Machine-learning estimates for materials that may not exist (not simulated directly):

Q: What does ML-r2SCAN give for ZnSi2O5 in Cmcm?
A: The cohesive energy of the solid is 5.70 eV per atom.

Q: What does ML-r2SCAN give for tetragonal Li2Pb3Ta4O13 in I4/mmm, No. 139?
A: The cohesive energy of the solid is 6.15 eV per atom.

Q: What does ML-r2SCAN+rVV10 give for tetragonal LiTcSn4 in I4/mcm, No. 140?
A: The cohesive energy of the solid is 3.76 eV per atom.

Task: estimate the ML-r2SCAN result for tetragonal FeCoAu4 in P4/mmm, No. 123.
Answer: cohesive energy of the solid 3.78 eV per atom